Estimated by a model fitted to DFT

When the Ag_Si–Si_i complex in diamond cubic elemental silicon (Fd-3m, no. 227) is calculated with surrogate HSE (remark: shallow levels aren't counted), the transition level above valence band (+1/0) is 0.67 eV.
We ran estimated HSE on Re on Al's site next to Ta on Al's site in α-Al2O3 (R-3c) and found that its binding energy (positive if they attract) (Re_Al(-2) + Ta_Al(-1) → Re_Al–Ta_Al(-3)) is 1.43 eV.